A fitted model's guesses for possibly hypothetical materials (not simulated directly).

Q: What does ML-r2SCAN+rVV10 give for ordered Cd<sub>1.5</sub>Zn<sub>3.5</sub>Cl<sub>8</sub> in P2<sub>1</sub>/m, no. 11?
A: The estimated band gap is 2.44 eV.

Task: estimate the ML-DFT (r2SCAN) result for Y<sub>3</sub>Pd<sub>3</sub>Sn in Cmcm, no. 63.
Answer: plasma frequency 2.97 eV

Q: What does ML-hybrid DFT (HSE06) give for the H<sub>i</sub> defect in CrSi<sub>2</sub> in P6<sub>2</sub>22, no. 180 (remark: further charges may be stable)?
A: The transition level above valence band (+1/0) is 0.90 eV.

Task: estimate the ML-DFT (r2SCAN) result for Sr3Zn6SF22 in Pna21 (remark: without LO-TO splitting).
Answer: top optical phonon 630 cm-1

Q: What does ML-DFT (r2SCAN) give for LiSmS2 in I41/amd (temperature: 300)?
A: The mean lattice thermal conductivity with one isotope of each element at 300 K by the Boltzmann equation in r2SCAN is 2.04 W/(m K).

Q: What does ML-DFT (r2SCAN) give for the (111) facet of Nb<sub>8</sub>Mg in P4/m, no. 83?
A: The surface energy is 2.22 J/m2.

Task: estimate the ML-DFT (r2SCAN) result for Y<sub>3</sub>SiAu in Cmcm, no. 63.
Answer: shear modulus 34.9 GPa

Task: estimate the ML-r2SCAN+rVV10 with HSE06 band edges result for the Ni<sub>Cu</sub> defect in CuGaTeSe in Cc, no. 9 (at the chemical potential limit most favorable to the defect) (remark: further charges may be stable).
Answer: formation energy with Fermi level in mid gap 0.58 eV

Q: What does ML-HSEsol give for PbZn<sub>3</sub>Se<sub>4</sub> in P-43m, no. 215?
A: The energy of formation is -0.64 eV/atom.

Task: estimate the ML-DFT (r2SCAN) result for CrOs on amorphous SiO2 (remark: a learned potential made the glass).
Answer: unrelaxed work of separation 1.40 J/m²

Q: What does ML-r2SCAN+rVV10 with HSE06 band edges give for an indium(001)/uranyl fluoride (0001) stack (remark: this method failed a lab check)?
A: The electron barrier is 0.76 eV.

Q: What does ML-DFT (r2SCAN) give for the (310) facet of Zr<sub>8</sub>N<sub>3</sub>O<sub>2</sub> in C2/m, no. 12?
A: The surface energy is 1.77 J/m2.

Task: estimate the ML-DFT (r2SCAN) result for CaY<sub>5</sub>Pd<sub>6</sub> in Immm, no. 71.
Answer: bulk modulus 88 GPa

Task: estimate the ML-DFT (r2SCAN) result for a neutral Ra vacancy in Ra5Mg2Ta5O19 in Pbca (Ra-rich).
Answer: defect formation energy 2.33 eV

Task: estimate the ML-DFT (r2SCAN) result for the (111) surface of In4Hf3O12 in P-1.
Answer: ionization energy 6.87 eV

Task: estimate the ML-r2SCAN+rVV10 result for FrCsBeCdP<sub>2</sub> in P-43m, no. 215 (temperature: 300).
Answer: mean lattice thermal conductivity with one isotope of each element at 300 K by the Boltzmann equation in r2SCAN 1.47 W/(m K)

Q: What does ML-DFT (r2SCAN) give for YFeMoO<sub>6</sub> in P2<sub>1</sub>, no. 4?
A: The mean electron mass is 6.1 m_e.

Task: estimate the ML-DFT (r2SCAN) result for the (10-14) surface of BaGe2Si in R-3m.
Answer: work function 3.37 eV

Task: estimate the ML model of the study of adsorption in HSE06 (starting from r2SCAN+rVV10's structures) result for the (101) facet of marcasite-type RuN<sub>2</sub>.
Answer: adsorption energy of CO by HSE06 -1.52 eV

Task: estimate the ML-r2SCAN+rVV10 with HSE06 band edges result for the trigonal silicon nitride (10-10)/rubidium chloride (100) interface.
Answer: valence offset (film less substrate) 1.52 eV

Task: estimate the ML-DFT (r2SCAN) result for the (112) facet of Co<sub>3</sub>Ni<sub>12</sub>Ir in P4/mmm, no. 123.
Answer: work function 5.03 eV

Q: What does ML-DFT (r2SCAN) give for the (201) facet of BaThTe<sub>3</sub> in Pnma, no. 62?
A: The surface energy is 0.41 J/m2.

Q: What does ML-r2SCAN+rVV10 give for K<sub>2</sub>Na<sub>2</sub>HgSb<sub>2</sub> in P4<sub>2</sub>/mbc, no. 135?
A: The shear modulus is 9.5 GPa.

Q: What does ML-r2SCAN+rVV10 give for W<sub>2</sub>MoTe<sub>6</sub> in P-6m2, no. 187 (remark: without LO-TO splitting)?
A: The top optical phonon is 283 cm-1.